Formula	Method	Mass density ρ<sub>m</sub> [g/cc]
amorphous Si42Ti30Y28 oxynitride with 29% N	an ML model of a learned potential	3.93